Neural-network predictions for possibly hypothetical materials (not first-principles results)

an ML model of a dielectric-dependent hybrid+SOC run on BiAl0.75Sc0.25O3/CaSnO3 on BaZrO3(001) (remark: this method failed a lab check) finished: VBO (BiAl0.75Sc0.25O3 − CaSnO3) = 1.18 eV